Calculated results with some random noise added

When Lu on Hf's site next to interstitial F in monoclinic HfO2 (P21/c) is calculated with approximate DFT-HSE06 (remark: Lu_Hf–F_i can rearrange into a lower defect; F_i can rearrange into a lower defect), the binding energy (positive if they attract) (Fermi level at mid-gap) is -0.06 eV.